Approximate values from a learned model for possibly hypothetical materials (not first-principles results):

ML-r²SCAN run on VPd5Al (space group P4/mmm) finished: spin polarisation of current = -6 %
ML-r²SCAN+rVV10 run on MgTe4U2 (space group Fd-3m, #227) finished: spin polarisation of current = 96 %
ML-r²SCAN run on AlNi2Rh5 (space group I4/mmm, #139) finished: spin polarisation of current = 9 %
ML-r²SCAN run on Co12N7Nb2 (space group C2/m, #12) finished: spin polarisation of current = 2 %
ML-r²SCAN run on Zr3FeLa8 (space group P1) finished: spin polarisation of current = 2 %
ML-r²SCAN run on MnRh2ScSe6 (space group R3, #146) finished: spin polarisation of current = 97 %
ML-r²SCAN run on CaFe4Mo (space group F-43m, #216) finished: spin polarisation of current = 17 %
ML-r²SCAN run on MnP5U3 (space group P63/mcm, #193) finished: spin polarisation of current = -47 %
ML-r²SCAN run on La5Ni2Zn (space group I4/mcm, #140) finished: spin polarisation of current = -2 %
ML-r²SCAN run on ZrTiCo2 (space group P4/mmm) finished: spin polarisation of current = 39 %
ML-r²SCAN run on CoGaMnRh (space group F-43m, #216) finished: spin polarisation of current = 33 %
ML-r²SCAN run on Cr2LuMnTe6 (space group R3, #146) finished: spin polarisation of current = 96 %
ML-r²SCAN run on Cr2Fe3Ir4 (space group C2/m) finished: spin polarisation of current = 6 %
ML-r²SCAN run on Cu12InTi3 (space group P4/mmm, #123) finished: spin polarisation of current = -9 %
ML-r²SCAN run on CCr2ScTe (space group Cmcm, #63) finished: spin polarisation of current = 6 %
ML-r²SCAN+U run on CrCu3O16P4 (space group Pm, #6) finished: spin polarisation of current = 98 %